Rough figures, taken from calculations and perturbed at random

When C on Si's site next to C on Si's site in 4H-SiC (P63mc) is calculated with approximate HSE06, the binding energy E$_b$ (energy released on pairing) for C$_{\mathrm{Si}}^{×}$ + C$_{\mathrm{Si}}^{×}$ + 2 h⁺ → (C$_{\mathrm{Si}}$-C$_{\mathrm{Si}}$)$^{••}$ is 0.18 eV. We ran approximate HSE06 on a defect pair of calcium on the hafnium site and a lithium interstitial in monoclinic HfO$_2$ (P2$_1$/c, monoclinic) (remark: the host may rearrange around Ca_Hf–Li_i(+1)) and found that its (-/+) charge transition level above the VBM is 1.16 eV.